Approximate values from a learned model (not calculations).

ML-HSE06 hybrid DFT run on a-SiAsTeSe (atomic ratio Si:As:Te:Se = 4:10:67:19) (remark: a learned potential made the glass) finished: predicted electronic gap not counting tail states = 1.4 eV
ML-r2SCAN+U run on trigonal CoRuPO6 (P-31c) finished: hole mass = 3.1 m_e
ML-r2SCAN on a learned potential's paths run on cubic RbZnF3 (Pm-3m), vacancy-mediated F self-diffusion, ion charge: -1, path: the easiest finished: migration energy = 0.4 eV
ML-r2SCAN meta-GGA run on hexagonal Ti (P63/mmc), dilute-limit Ge incorporation finished: enthalpy of solution from the pure element = -1.4 eV
ML-r2SCAN meta-GGA run on (01-12)-oriented rhombohedral AlF3 surface (R-3c), from the bulk band edges finished: ionization potential (IP) = 11.5 eV
ML-r2SCAN meta-GGA run on crystalline TiPbN2/a-ZrO2, interfacial oxygen 4.5 nm⁻² (remark: a learned potential made the glass; this method failed a lab check) finished: effective work function = 4.6 eV
ML-r2SCAN with hybrid band edges run on amorphous Er0.6Y0.4O0.91N0.39 on InGaAs2 (remark: a learned potential made the glass; this method failed a lab check; 4f levels left out) finished: conduction band offset (barrier for electrons) = 2.0 eV
ML-r2SCAN+rVV10 run on monoclinic ordered Cs0.5K0.5Sn0.5Ge0.5I2F (P21) finished: modulus of rigidity = 7 GPa
ML-r2SCAN meta-GGA run on a-Si19.5Ti12.3Ta1.3O66.9 (remark: a learned potential made the glass) finished: energy of formation (E_form) = -2.9 eV/atom
ML-r2SCAN meta-GGA run on a-Si27.1Ge5.4Al1O66.5 (remark: a learned potential made the glass) finished: low-frequency dielectric constant = 4.1
ML-r2SCAN meta-GGA run on tetragonal Cs2MgBr4 (I4/mmm) finished: predicted band gap Eg = 4.6 eV
ML-r2SCAN meta-GGA run on amorphous Ca64Al36 oxide (remark: a learned potential made the glass) finished: low-frequency dielectric constant = 12